Surrogate-model predictions

Crystal & Functional & Remark & Result \\
\hline
ZrW$_2$(111) grown on ScNi$_2$(111) & surrogate r2SCAN+rVV10 & - & work of separation (WoS) 5.23 J m-2 \\
InP(110) grown on CsBr(100) & surrogate r2SCAN+rVV10 & - & work of separation (WoS) 0.45 J m-2 \\
Ta$_2$Se$_3$(10$\bar{1}$) grown on Th$_3$N$_4$(0001) & surrogate r2SCAN+rVV10 & this method failed a lab check: work of separation & work of separation (WoS) 0.75 J m-2 \\
MgAu(111) grown on Co$_2$MnAl(110) & surrogate r2SCAN+rVV10 & - & work of separation (WoS) 2.46 J m-2 \\
LaPb$_3$(100) grown on MnPt(110) & surrogate r2SCAN+rVV10 & - & work of separation (WoS) 2.27 J m-2 \\
Cr(100) grown on B$_6$P(10$\bar{1}$1) & surrogate r2SCAN+rVV10 & this method failed a lab check: work of separation & work of separation (WoS) 4.07 J m-2 \\
CuSe$_2$(101) grown on Na$_2$PtO$_2$(010) & surrogate r2SCAN+rVV10 & this method failed a lab check: work of separation & work of separation (WoS) 0.78 J m-2 \\
PdP$_2$O$_6$(010) grown on LiRhO$_2$(10$\bar{1}$4) & surrogate r2SCAN+rVV10 & - & work of separation (WoS) 0.99 J m-2 \\
Ta$_2$N(11$\bar{2}$$\bar{1}$) grown on Lu(0001) & surrogate r2SCAN+rVV10 & - & work of separation (WoS) 3.52 J m-2 \\
NbRuSb(110) grown on FeSi(110) & surrogate r2SCAN+rVV10 & - & work of separation (WoS) 4.2 J m-2 \\
TlF$_3$(010) grown on BaAgP(10$\bar{1}$0) & surrogate r2SCAN+rVV10 & - & work of separation (WoS) 2.02 J m-2 \\
MoSi$_2$(110) grown on MoB(001) & surrogate r2SCAN+rVV10 & - & work of separation (WoS) 4.21 J m-2 \\
Pnma TiB(001) on F-43m NbFeSb(110) & surrogate r2SCAN+rVV10 & this method failed a lab check: work of separation & work of separation (WoS) 3.51 J m-2 \\
P42/mnm MnF2(100) on F-43m CuCl(110) & surrogate r2SCAN+rVV10 & - & work of separation (WoS) 0.28 J m-2 \\
InGaAs$_2$(100) [zincblende (110)] grown on SrHfO$_3$(001) & surrogate r2SCAN+rVV10 & - & work of separation (WoS) 1.28 J m-2 \\
P6/mmm NbB2(10-11) on P-31m Li2ZrF6(10-10) & surrogate r2SCAN+rVV10 & this method failed a lab check: work of separation & work of separation (WoS) 0.33 J m-2 \\
Pm-3n Mo3Ga(110) on R-3c AlF3(01-12) & surrogate r2SCAN+rVV10 & this method failed a lab check: work of separation & work of separation (WoS) 0.77 J m-2 \\
NbAs(001) grown on KAlF$_4$(001) & surrogate r2SCAN+rVV10 & this method failed a lab check: work of separation & work of separation (WoS) 0.15 J m-2 \\
Ca$_2$ZnN$_2$(001) grown on AgLaOS(001) & surrogate r2SCAN+rVV10 & - & work of separation (WoS) 1.36 J m-2 \\
Fm-3m LaBi(100) on R-3m PtTe(0001) & surrogate r2SCAN+rVV10 & - & work of separation (WoS) 0.79 J m-2 \\
CuGaTe$_2$(110) grown on ZnTe(110) & surrogate r2SCAN+rVV10 & - & work of separation (WoS) 0.92 J m-2 \\
La$_2$TiO$_5$(001) grown on rhombohedral BaTiO$_3$(11$\bar{2}$0) & surrogate r2SCAN+rVV10 & - & work of separation (WoS) 1.61 J m-2 \\
TiAl$_3$(112) grown on Zr(10$\bar{1}$0) & surrogate r2SCAN+rVV10 & - & work of separation (WoS) 3.35 J m-2 \\
NbSb$_2$(20$\bar{1}$) grown on Li$_3$P(0001) & surrogate r2SCAN+rVV10 & this method failed a lab check: work of separation & work of separation (WoS) 0.62 J m-2 \\
AlSb(110) grown on Rb$_2$S(110) & surrogate r2SCAN+rVV10 & - & work of separation (WoS) 0.57 J m-2 \\
Li(110) on NbN(001) (rock salt structure) & surrogate r2SCAN+rVV10 & this method has passed no lab check, and failed one on pairs that react & interfacial cleavage energy 1.68 J m-2 \\
ZrTe$_3$(001) grown on Cu$_3$Sn(021) & surrogate r2SCAN+rVV10 & - & work of separation (WoS) 0.73 J m-2 \\
Pnma Sr2Si(001) on Cmcm Ta3N5(001) & surrogate r2SCAN+rVV10 & - & work of separation (WoS) 1.93 J m-2 \\
Tm(0001) grown on SrO(100) & surrogate r2SCAN+rVV10 & this method failed a lab check: work of separation & work of separation (WoS) 1.26 J m-2 \\
LaPt$_2$(100) grown on CaO(100) & surrogate r2SCAN+rVV10 & this method failed a lab check: work of separation & work of separation (WoS) 1.02 J m-2 \\
Zr$_5$Al$_3$C(0001) grown on Ta$_2$C(0001) & surrogate r2SCAN+rVV10 & - & work of separation (WoS) 4.49 J m-2 \\
TiIr$_3$(110) grown on TbZn(110) & surrogate r2SCAN+rVV10 & - & work of separation (WoS) 4.28 J m-2 \\